{"formula": "NbAs4O8", "sg": "C2/c", "xc": "ML-r2SCAN+U", "average electron effective mass [m0]": 4.5}
{"formula": "interface of InGaAs (In content 56.25%) with In0.0625Al0.3125Ga0.625As0.875P0.125, (110) orientation, at the in-plane lattice constant of Ge", "xc": "ML-HSE06 + SOC", "remark": "this method failed a lab check", "ΔEv (In0.5625Ga0.4375As relative to In0.0625Al0.3125Ga0.625As0.875P0.125) [eV]": 0.46}